{"compound": "NiCa3Ga4", "space_group": "R3", "method": "ML-r²SCAN", "intraband plasma frequency [eV]": 2.84}
{"compound": "Hf2TaAl", "space_group": "Cmcm", "method": "ML-r²SCAN", "intraband plasma frequency [eV]": 3.41}
{"compound": "Sc3IrW3Au5", "space_group": "P-1", "method": "ML-r²SCAN", "intraband plasma frequency [eV]": 3.10}
{"compound": "ZrFe5Ge", "space_group": "Pmn21", "method": "ML-r²SCAN", "intraband plasma frequency [eV]": 2.54}
{"compound": "LiIrBe2", "space_group": "Fm-3m", "method": "ML-r2SCAN+rVV10", "intraband plasma frequency [eV]": 7.07}
{"compound": "SiPdAu3", "space_group": "P213", "method": "ML-r²SCAN", "intraband plasma frequency [eV]": 3.64}
{"compound": "YPuGa3Sn3", "space_group": "Pm-3m", "method": "ML-r²SCAN", "intraband plasma frequency [eV]": 4.69}
{"compound": "MgO2Al", "space_group": "P4/mmm", "method": "ML-r²SCAN", "intraband plasma frequency [eV]": 5.55}
{"compound": "Sc2PtSn2", "space_group": "P63mc", "method": "ML-r²SCAN", "intraband plasma frequency [eV]": 2.28}
{"compound": "Sr2CaAl4Ge2", "space_group": "Fmmm", "method": "ML-r²SCAN", "intraband plasma frequency [eV]": 2.88}
{"compound": "Ga12Co19Cu3Ni2", "space_group": "R3", "method": "ML-r2SCAN+rVV10", "intraband plasma frequency [eV]": 3.56}
{"compound": "Cu3Pd4In", "space_group": "I422", "method": "ML-r²SCAN", "intraband plasma frequency [eV]": 5.62}
{"compound": "VIn3", "space_group": "Pm-3m", "method": "ML-r²SCAN", "Drude plasma frequency calculated with r2SCAN [eV]": 2.80}
{"compound": "LuTa15Co9", "space_group": "Cm", "method": "ML-r²SCAN", "intraband plasma frequency [eV]": 1.99}
{"compound": "Sc8AlGaSn2N2O2", "space_group": "P-6m2", "method": "ML-r²SCAN", "intraband plasma frequency [eV]": 3.46}
{"compound": "CuAsS", "space_group": "R-3m", "method": "ML-r2SCAN+rVV10", "intraband plasma frequency [eV]": 3.39}
{"compound": "TaIr5Zn2", "space_group": "I4/mmm", "method": "ML-r²SCAN", "intraband plasma frequency [eV]": 4.04}
{"compound": "LaPdZnSi2", "space_group": "I4mm", "method": "ML-r²SCAN", "intraband plasma frequency [eV]": 4.66}
{"compound": "Cu2MnAl3", "space_group": "R3", "method": "ML-r²SCAN", "intraband plasma frequency [eV]": 2.82}
{"compound": "Ce2VN5", "space_group": "Pm", "method": "ML-r²SCAN", "intraband plasma frequency [eV]": 0.63}
{"compound": "SrZn6Al4", "space_group": "P-6m2", "method": "ML-r2SCAN, from the Fermi surface", "average plasma frequency [eV]": 5.11}
{"compound": "Mg3Pd2", "space_group": "R-3", "method": "ML-r²SCAN", "intraband plasma frequency [eV]": 5.42}
{"compound": "Zr2NiC", "space_group": "P42/nmc", "method": "ML-r²SCAN", "intraband plasma frequency [eV]": 3.23}
{"compound": "Ra2Sr2Mg24Mn5Pd5", "space_group": "C2/m", "method": "ML-r²SCAN", "intraband plasma frequency [eV]": 2.49}